formula & method & remark & barrier height for holes going from KTa0.25Sb0.75O3 to KTaO3 [eV] \\
\hline
KTaxSb1−xO3 (x = 0.25)/KTaO3 heterostructure, pseudomorphic on GdScO3(001) & an ML model of a dielectric-dependent hybrid with spin–orbit coupling & this method failed a lab check & -0.3 \\